Estimates, from a fitted model

# ML-estimated formation enthalpy [eV/atom]; ML-estimated mean atomic volume [Å³ per atom]; ML-estimated Debye temperature [kelvins]
MgH₈F₂O₄ is -1.6 8.1 468
Ge3O2 is -1.0 17.1 315
Hg₀.₉₄₉Ba₂Cu₀.₉₉Co₀.₀₁O₄.₀₂ (P4/mmm, tetragonal) is -1.9 18.0 254
Ba5Fe3F19 is -3.5 15.2 293
Ta₄YH₄ is -0.32 12.1 335
ScBiF₆ (Fm3̄m, cubic) is -3.2 17.7 282
Al9Cu is -0.10 16.2 462
IrK₂O₃ is -1.4 16.1 271
mercury(II) phosphide is 0.01 23 138
Rb₂GeI₆ is -0.9 41 107
SnS₀.₇₂Se₀.₂₈ is -0.51 25 211
LiPrO₂ is -3.1 12.9 411
CuC3 (C2/m) is 0.48 11.4 497
La₂N₂Cu₂ (C2/m, monoclinic) is -0.9 17.1 324
LiCeF₄ is -4.0 13.0 382
Rb3Cr12PO40 is -1.7 15.4 272
In₂Ti₀.₇₉Sn₀.₂₁O₅ is -2.3 12.0 462
BaSr2TeO6 is -2.6 15.5 373
Eu₂Ge₂O₇ (Fd3̄m, cubic) is -2.7 11.4 511
S2SiH4O10 is -1.6 10.3 435
LaTc is 0.01 25 164
SiAg2Se3 is -0.34 24 178
Ga₃N₄ is -0.45 11.5 574
K₄Mg₃Al₆Cr₄O₂₆ is -2.6 14.6 413